Properties predicted by machine learning for materials that may not exist:

When the junction between β-Al0.25In0.25Ga1.5O3 and β-Al0.75In0.5Ga0.75O3 on β-Ga2O3(010) is calculated with an ML model of a dielectric-dependent hybrid + SOC (remark: this method failed a lab check), the barrier height for holes going from the first layer to the second layer is -0.03 eV.